Rough figures, taken from calculations and perturbed at random

formula & symmetry & case & method & remark & charge-state transition level (3-/2-) referenced to the VBM [eV] \\
\hline
monoclinic HfO2 & P21/c & Mg on Hf's site next to a vacancy of O & approximate HSE06 & at or just beyond a band edge in HSE06 & 5.47 \\